Neural-network predictions for real and hypothetical materials.

## amorphous hafnium aluminum oxynitride (Hf0.63Al0.37O0.907N0.605)
ML-r2SCAN+rVV10 results
remark: a learned potential made the glass
mean coordination of the cations: 5.34

## amorphous Si0.45B0.35Sn0.2Ox
ML-r2SCAN+rVV10 results
remark: a learned potential made the glass
mean coordination of the cations: 3.93

## amorphous B0.53Ti0.24Si0.23Ox
ML-r2SCAN+rVV10 results
remark: a learned potential made the glass
mean coordination of the cations: 3.68

## amorphous Te42Si40Ti18 oxide
ML-r2SCAN+rVV10 results
remark: a learned potential made the glass
mean coordination of the cations: 4.20

## amorphous Bi0.63Ti0.22Nb0.15Ox
ML-r2SCAN+rVV10 results
remark: a learned potential made the glass
mean coordination of the cations: 5.54

## amorphous Ta72Al28 oxide
ML-r2SCAN+rVV10 results
remark: a learned potential made the glass
mean coordination of the cations: 5.26

## amorphous Ti0.66Bi0.34Ox
ML-r2SCAN+rVV10 results
remark: a learned potential made the glass
mean coordination of the cations: 5.73

## amorphous Si0.71B0.2Y0.09Ox
ML-r2SCAN+rVV10 results
remark: a learned potential made the glass
mean coordination of the cations: 3.95